Read every value below as a machine-learned estimate of what the stated method would give, not as a calculation or measurement. Some random noise has been added.

The ML-HSE number for the interstitial-to-cluster binding energy of iron at an interstitial site added to the Sb3V complex in Si (remark: all defects neutral) is 2.0 eV.
Our ML-HSE estimate of the pair binding energy (neutral pair from neutral constituents, > 0 is attractive) for a complex of a substitutional arsenic atom and a sulfur interstitial (As_{Si}–S_{i}) in diamond cubic Si (Fd-3m) is 0.6 eV.
Method: ML-HSE; property: interstitial trapping energy (energy before capture minus energy after, neutral charge states throughout); structure: one chromium atom in an interstitial position trapped by a monovacancy with one Bi substituted in its first shell in diamond cubic Si; value: 1.8 eV.
The predicted binding energy of the complex (positive = bound) for neutral defects for an Ag–Cr defect pair (Ag_Si–Cr_Si) in diamond cubic Si, using ML-HSE, is 0.5 eV.
ML-HSE | the Pdᵢ–In(Si) center in zinc blende SiGe (modeled as an ordered alloy) | binding energy (positive if they attract) (between neutral defects) | 0.8 eV
Based on ML-HSE, the total association energy (energy released when the vacancy and all dopants come together, all species neutral) for a monovacancy with three Sb and one N substituted in its first shell in diamond-cubic Ge (Fd-3m) is estimated at about 6.1 eV.
According to ML-HSE, the binding energy of the added interstitial for Ge containing an interstitial nitrogen atom attached to a vacancy with two Si on neighbouring lattice sites (remark: all defects neutral) equals 4.3 eV.
The ML-HSE prediction for the stepwise interstitial binding energy of a single ZnV defect in diamond cubic Si (Fd-3m) after capturing one nitrogen atom in an interstitial position (remark: all defects neutral) is 4.5 eV.
Applied to the complex formed by a W dopant on a Ge site and a W dopant on a Si site in zinc-blende SiGe (ordered alloy), ML-HSE gives the binding energy (neutral pair from neutral constituents, positive if bound) as 1.47 eV.
Q: What is the ML-HSE pairing energy (neutral pair from neutral constituents, positive = bound) for the oxygen-iron pair (O_Si–Fe_i) in zinc-blende SiGe (an ordered alloy)? A: 1.7 eV.
Modelling an extra vanadium atom between lattice sites added to a complex of one vacancy and one S on adjoining lattice sites in Si with ML-HSE, one finds that the sequential binding energy (energy with which the preformed neutral cluster holds one further neutral interstitial) is 2.8 eV.
Checked the ML-HSE interstitial trapping energy for a vacancy decorated with three B on adjacent substitutional sites in diamond cubic Si (Fd-3m) after capturing a single niobium interstitial (remark: all defects neutral) and got 4.3 eV.
When diamond cubic silicon (Fd-3m) containing the Pd_i defect attached to the dopant-decorated vacancy SbV is treated with ML-HSE, the neutral-interstitial binding energy is 3.2 eV.
In the ML-HSE description of the Li_{Ge}-Bi_{Ge} complex in α-Ge, the complex binding energy (positive means attraction) for neutral pair from neutral constituents is about 1.91 eV.
In the case of a complex of substitutional Hf and an interstitial Au atom (Hf_Si–Au_i) in silicon-I, the Eb (neutral pair from neutral constituents, energy released on pairing) from ML-HSE is 2.72 eV.
The ML-HSE complex binding energy for neutral pair from neutral constituents (energy released on pairing) for sulfur replacing silicon complexed with an interstitial silver atom (S_Si–Agᵢ) in zinc-blende Si₀.₅Ge₀.₅ (F-43m, alloy in an ordered configuration) is 1.1 eV.
The attachment energy (one extra neutral interstitial joining a neutral cluster, positive if bound) that ML-HSE assigns to interstitial silver attached to the Be4V complex in diamond-cubic Ge (Fd-3m) is about 3.1 eV.
